Crystal, Symmetry, System, Functional, Remark, Formation energy with Fermi level at valence band top (charge +1) [eV]
zinc oxide, P6₃mc, "Zn_O, under the most favorable growth conditions for the defect", ML-r²SCAN with HSE06 band edges, further charges may be stable, 0.87
zinc selenide, F-43m, "Zn_Se, under the most favorable growth conditions for the defect", ML-r²SCAN with HSE06 band edges, further charges may be stable, 1.41
Ag2MgSiTe3S, Cm, "Ca on Ag's site, in the growth that favours it most", ML-r²SCAN with HSE06 band edges, further charges may be stable, 0.85
Tl2CoS3, Cmc21, "interstitial Tl, in the growth that favours it most", ML-r²SCAN with HSE06 band edges, further charges may be stable, 0.21